Neural-network predictions for materials that may not exist:

With ML-r²SCAN+rVV10, we obtain for orthorhombic Ba2Ge4Te3Se7 (Cmce) (remark: without LO-TO splitting) a top zone-centre optical mode of 308 cm^-1.